Surrogate-model predictions for known or invented materials (not calculations):

ML-r2SCAN+rVV10 and r2SCAN run on ordered Sr3Mo0.125W0.875N4 (P1) finished: electron polaron effective mass = 2.47 m_0
ML-r2SCAN run on ordered Al0.5In0.5TaO4 (C2/c) finished: electron polaron effective mass = 4.7 m_0
ML-r2SCAN+rVV10 and r2SCAN run on Hg3BeTe4 (I-42m) finished: electron polaron effective mass = 0.054 m_0
ML-r2SCAN run on RbNH2SO3 (Cm) finished: electron polaron effective mass = 1.23 m_0
ML-r2SCAN run on CsCaP3O9 (P-6c2) finished: electron polaron effective mass = 1.02 m_0
ML-r2SCAN+rVV10 and r2SCAN run on Fr3CsCa4F12 (R3) finished: electron polaron effective mass = 1.37 m_0
ML-r2SCAN run on BiCuMo2O8 (P1) finished: electron polaron effective mass = 2.61 m_0
ML-r2SCAN run on LaCuOSe (Cmme) finished: electron polaron effective mass = 0.99 m_0
ML-r2SCAN+rVV10 and r2SCAN run on BaMg2Se3 (P-3m1) finished: electron polaron effective mass = 0.62 m_0
ML-r2SCAN run on CaAg2SnS4 (P3) finished: electron polaron effective mass = 0.296 m_0
ML-r2SCAN run on ScInO3 (Pnma) finished: electron polaron effective mass = 0.63 m_0
ML-r2SCAN run on Ca2ScAlO5 (P63/mmc) finished: electron polaron effective mass = 1.16 m_0